Estimates for ideal, clean interfaces

Calculations on Pm-3m RuAl(110) on Fm-3m KCl(100) with ML-estimated r2SCAN+rVV10 (remark: this method failed a lab check: work of separation) yield a work of interfacial separation of 0.44 J m-2.